Estimates from a network trained on simulations for materials that may not exist

With ML-RPBE, we obtain for the Nb3C3Sb(010) surface (space group No. 47) a RPBE adsorption energy of CO of -0.59 eV.
With ML-RPBE, we obtain for the (11-1) surface of Ag11V12O36 (space group C2) an energy of hydrogen adsorption with the revised Perdew–Burke–Ernzerhof (RPBE) functional of -1.32 eV.
With ML-RPBE, we obtain for the Mg10MnSn2(10-10) surface (space group No. 164) an energy of nitrogen adsorption with the revised Perdew–Burke–Ernzerhof (RPBE) functional of -0.48 eV.
Calculations on the Y2MgAl2(210) surface (space group No. 65) with ML-r2SCAN yield a r²SCAN ΔE_ads(F) of -2.81 eV.
Calculations on the HfTi2C(130) surface (space group No. 65) with ML-r2SCAN yield a r²SCAN ΔE_ads(Cl) of -3.14 eV.
Calculations on the (010) surface of SrSiN2 (space group Cmce) with ML-r2SCAN yield a NH3 adsorption energy (r2SCAN) of -0.76 eV.
With ML-RPBE, we obtain for the (110) surface of Cs2NaAlAs2 (space group Ibam) an energy of oxygen adsorption with the revised Perdew–Burke–Ernzerhof (RPBE) functional of 0.25 eV.
With an ML model of the study of adsorption in HSE06+D4 (starting from r2SCAN's structures), we obtain for the (110) surface of ScAg4In (space group F-43m) an E_ads(N) from HSE06+D4 of -0.77 eV.